Machine-learning estimates, not calculations

## PdGe (101) (Pnma) deposited on Sb2Te2Se (0001) (R-3m)
ML-predicted r2SCAN+rVV10 results
remark: this method failed a lab check: work of separation
work of separation W_sep: 0.85 J m⁻²

## Sb(0001) on GeO2(0001) (quartz structure)
ML-predicted r2SCAN+rVV10 results
remark: this method failed a lab check: a work of adhesion's change between two substrates
work of separation W_sep: 0.27 J m⁻²

## PbBrF (001) (P4/nmm) deposited on BaSe (100) (Fm-3m)
ML-predicted r2SCAN+rVV10 results
work of separation W_sep: 0.27 J m⁻²

## α-cristobalite-type SiO2 (001)–La (001) interface
ML-predicted r2SCAN+rVV10 results
remark: this method failed a lab check: a work of adhesion's change between two substrates
work of separation W_sep: 2.93 J m⁻²

## anatase-type TiO2 (001)–Tl (0001) interface
ML-predicted r2SCAN+rVV10 results
remark: this method failed a lab check: a work of adhesion's change between two substrates
work of separation W_sep: 0.53 J m⁻²

## TaNi2 (001) (I4/mmm) deposited on TaTe4 (110) (P4/mcc)
ML-predicted r2SCAN+rVV10 results
work of separation W_sep: 2.06 J m⁻²

## MgPd (110) (Pm-3m) deposited on RbErS2 (0001) (R-3m)
ML-predicted r2SCAN+rVV10 results
remark: this method failed a lab check: work of separation
work of separation W_sep: 0.29 J m⁻²

## Pd3S (001) (Cmcm) deposited on Cr3Si (110) (Pm-3n)
ML-predicted r2SCAN+rVV10 results
work of separation W_sep: 4.4 J m⁻²

## I4/mmm ZrAl3(101) on Cmcm YGe(010)
ML-predicted r2SCAN+rVV10 results
work of separation W_sep: 2.22 J m⁻²

## Pd(111) on Sn-ended SrSnO3(010) (orthorhombic perovskite structure)
ML-predicted r2SCAN+rVV10 results
remark: this method failed a lab check: a work of adhesion's change between two substrates
work of separation W_sep: 1.8 J m⁻²

## Ce(001) on Mg-ended MgB2(0001) (aluminium diboride structure)
ML-predicted r2SCAN+rVV10 results
remark: this method has passed no lab check, and failed one on pairs that react
work of separation W_sep: 1.88 J m⁻²

## SrSn (010) (Cmcm) deposited on YCu5 (0001) (P6/mmm)
ML-predicted r2SCAN+rVV10 results
work of separation W_sep: 1.55 J m⁻²

## Cu3Al (100) (Pmmn) deposited on Ni3Si (110) (Pm-3m)
ML-predicted r2SCAN+rVV10 results
work of separation W_sep: 3.81 J m⁻²

## I4/m Ti4O5(001) on P42/mnm MgSb2O6(001)
ML-predicted r2SCAN+rVV10 results
remark: this method failed a lab check: work of separation
work of separation W_sep: 4.58 J m⁻²

## Cmcm DyCl3(010) on I-42m Cu2CdSnTe4(101)
ML-predicted r2SCAN+rVV10 results
work of separation W_sep: 0.21 J m⁻²

## Pt(001) on B-ended TiB2(0001) (aluminium diboride structure)
ML-predicted r2SCAN+rVV10 results
remark: this method has passed no lab check, and failed one on pairs that react
work of separation W_sep: 5.07 J m⁻²

## Nb6C5 (11-1) (C2/m) deposited on ZnO (10-10) (P63mc)
ML-predicted r2SCAN+rVV10 results
remark: this method failed a lab check: work of separation
work of separation W_sep: 2.9 J m⁻²

## CuAl (10-1) (C2/m) deposited on ThOS (001) (P4/nmm)
ML-predicted r2SCAN+rVV10 results
remark: this method failed a lab check: work of separation
work of separation W_sep: 0.98 J m⁻²

## P4/mbm Mo3B2(100) on P-6m2 ZrTe(11-20)
ML-predicted r2SCAN+rVV10 results
work of separation W_sep: 3.13 J m⁻²

## R-3m Sb2Te3(0001) on I4/mmm Rb2CaH4(001)
ML-predicted r2SCAN+rVV10 results
work of separation W_sep: 0.18 J m⁻²

## Nb2GaC (0001) (P63/mmc) deposited on Cu2ZnGeSe4 (101) (I-42m)
ML-predicted r2SCAN+rVV10 results
remark: this method failed a lab check: work of separation
work of separation W_sep: 3.33 J m⁻²

## Li (110) (Im-3m) deposited on Mo3B2 (201) (P4/mbm)
ML-predicted r2SCAN+rVV10 results
work of separation W_sep: 2.35 J m⁻²

## Mg (10-10) (P63/mmc) deposited on ScTaO4 (110) (P2/c)
ML-predicted r2SCAN+rVV10 results
remark: this method failed a lab check: work of separation
work of separation W_sep: 1.05 J m⁻²

## Pnnm CrB4(001) on P4/mmm NbIr(101)
ML-predicted r2SCAN+rVV10 results
work of separation W_sep: 5.01 J m⁻²

## TaN (10-11) (P-62m) deposited on Bi2TeO6 (010) (Cmce)
ML-predicted r2SCAN+rVV10 results
remark: this method failed a lab check: work of separation
work of separation W_sep: 3.75 J m⁻²

## CuAu (001) (P4/mmm) deposited on ThO2 (111) (Fm-3m)
ML-predicted r2SCAN+rVV10 results
remark: this method failed a lab check: work of separation
work of separation W_sep: 1.3 J m⁻²

## Nb (110) (Im-3m) deposited on Ag2SeO4 (011) (Fddd)
ML-predicted r2SCAN+rVV10 results
remark: this method failed a lab check: work of separation
work of separation W_sep: 4.4 J m⁻²

## I4/mmm SrGa4(101) on P6322 Ni3N(10-11)
ML-predicted r2SCAN+rVV10 results
work of separation W_sep: 3.91 J m⁻²

## Cr3C (001) (Pnma) deposited on ZrSiSe (001) (P4/nmm)
ML-predicted r2SCAN+rVV10 results
work of separation W_sep: 2.25 J m⁻²

## Pnma BaCl2(100) on Fddd RuGa2(111)
ML-predicted r2SCAN+rVV10 results
work of separation W_sep: 0.47 J m⁻²

## P63/mmc Mo2GaC(0001) on Fm-3m ZrB12(100)
ML-predicted r2SCAN+rVV10 results
work of separation W_sep: 4.9 J m⁻²

## Cmce Ga(100) on Pmmn CuTe(001)
ML-predicted r2SCAN+rVV10 results
work of separation W_sep: 0.44 J m⁻²